These calculated values have been blurred a little, so none is exact

crystal, space group, system, method, remark, result
silicon carbide (SiC), P6_3mc, "interstitial H diffusion, 4H, charge state +1", approximate r2SCAN, -, (0 0 1) in-plane migration barrier 0.38 eV
monoclinic hafnia, -, Mg–vacancy complex (Mg_Hf–V_O), approximate HSE06, the host may rearrange around Mg_Hf–v_O(+2), (2+/0) transition level above the valence band 0.86 eV
c-silicon, -, Ga–S complex (Ga_Si–S_Si), approximate HSE06, -, binding energy for Ga_Si (q = -1) + S_Si (q = +2) -> (Ga_Si-S_Si) (q = +1) (positive means attraction) 1.45 eV
Ga2O3, C2/m, "Sn migration by the interstitial mechanism, β-phase, charge +2", approximate r2SCAN, -, [0 1 0] migration barrier 1.15 eV
α-aluminum oxide, R-3c, Ca–La complex (Ca_Al–La_Al), approximate HSE06, -, (0/−) acceptor level above the valence band 1.28 eV
wurtzite aluminum nitride, -, Zr–vacancy complex (Zr_Al–V_Al), approximate HSE06, v_Al can rearrange into a lower defect, binding energy for Zr_Al (q = +1) + V_Al (q = -2) -> (Zr_Al-V_Al) (q = -1) (positive means attraction) 1.38 eV
ZB gallium(III) arsenide, -, As–O complex (As_Ga–O_As), approximate HSE06, the host may rearrange around O_As(-1), binding energy for As_Ga (q = 0) + O_As (q = -1) -> (As_Ga-O_As) (q = -1) (positive means attraction) 1.86 eV